These calculated values have been blurred a little, so none is exact.

For the (+2/0) defect level below the bottom of the conduction band for a pair made of substitutional Mg on the Ti site and substitutional N on the O site (Mg<sub>Ti</sub>–N<sub>O</sub>) in anatase (titania), the approximate DFT-HSE06 value is about 1.44 eV.
Here the VBO (bottom layer relative to the top layer) for a bilayer with PbI<sub>2</sub> on top of PtO<sub>2</sub> (remark: this method failed a lab check: barrier for holes) is given by approximate r2SCAN+rVV10 with HSE06 band edges as -1.3 eV.
Based on approximate DFT-r2SCAN, the 3D migration energy barrier E<sub>m</sub> for W<sub>i</sub> diffusion in cuprite copper(I) oxide (2+ charge state) (remark: At the lowest form or the saddle a carrier is only weakly bound, and spreads over much of the supercell; The lowest form's or the saddle's largest moves, in the smaller cell and then in HSE06, add up to over 0.8 Å, so HSE06's value is less sure) is estimated at 1.24 eV.
We report the approximate DFT-r2SCAN highest saddle-point energy for solute jumps for vacancy-mediated O diffusion on the Si sublattice in silicon (1- charge state, unpaired electrons: 1) (remark: The program warned of excitonic_instability at the lowest form or on the highest hop, so an electronic state may not be the lowest; In HSE06 the form with 3 unpaired electrons is 0.09 eV lower, and its own barrier is 2.28 eV) as 1.85 eV.
Within approximate DFT-HSE06, the E(impurity in Si<sub>0.75</sub>Ge<sub>0.25</sub>) − E(impurity in Si) for In incorporated on Ge or Si sites at the boundary between the Si<sub>0.75</sub>Ge<sub>0.25</sub> layer and the underlying Si(001) (1.69×10¹⁴ atoms/cm²) (remark: the alloy is an ordered stand-in) comes to -0.18 eV.
Evaluating the E(d = 4.37 Å) − E(nearest pair) for q = -1 (lowest found) for a pair made of substitutional Ca on the Al site and substitutional Y on the Al site (Ca<sub>Al</sub>–Y<sub>Al</sub>) in aluminum nitride with approximate DFT-r2SCAN gives -0.27 eV.
Next is Fm-3m YN(100) on I4/mmm Ca4Bi2O(001), where approximate r2SCAN+rVV10 with HSE06 band edges puts the VBO (film relative to the substrate) at about -0.94 eV.
The approximate DFT-HSE06 number for the site-energy difference ΔE (In<sub>0.5</sub>Al<sub>0.5</sub>As interior − In<sub>0.5</sub>Ga<sub>0.5</sub>As interior) of Te replacing As at the interface between In<sub>0.5</sub>Al<sub>0.5</sub>As and the In<sub>0.5</sub>Ga<sub>0.5</sub>As(001) substrate (1.44×10¹⁴ atoms/cm²) is 0.25 eV.
In the case of Ni with Cu in solid solution (600 K), the GB segregation energy at the energetically preferred site from approximate DFT-r2SCAN is about 0.1 eV.
Here the complex binding energy for neutral pair from neutral constituents (positive if bound) for a pair made of substitutional C on the O site and substitutional Hf on the In site (C<sub>O</sub>–Hf<sub>In</sub>) in c-indium(III) oxide is given by approximate DFT-HSE06 as about -0.42 eV.
For Al(001) on Al2O3(01−12) (corundum structure), the electron Schottky barrier at the approximate r2SCAN+rVV10 with HSE06 band edges level of theory is about 3.38 eV.
The change in the band offsets of AlAs relative to GaAs for P replacing As at the interface between AlAs and the GaAs(001) substrate (1.56×10¹⁴ atoms/cm²), according to approximate DFT-HSE06, is about 0.03 eV.
For reference, the approximate HSE06 with spin–orbit coupling electron injection barrier shift for As_Si on the film side of the a-Ti<sub>0.62</sub>(Si,Ge)0.38/Si<sub>0.5</sub>Ge<sub>0.5</sub> interface (sample 3, site 1, coordination: 4 Ti + 3 Ge) is about -0.10 eV.
With the approximate DFT-r2SCAN functional, the energy for Al-site substitution in the AlAs interior with respect to the main interfacial site for Cd incorporated on Al or Ga sites at the AlAs/GaAs(001) heterojunction interface (1.56×10¹⁴ atoms/cm²) works out to about 0.09 eV.
Applied to a bilayer with Bi<sub>2</sub>Te<sub>3</sub> on top of ZrS<sub>2</sub>, approximate r2SCAN+rVV10 with HSE06 band edges gives the CBO (top layer relative to the bottom layer) as about 0.23 eV.
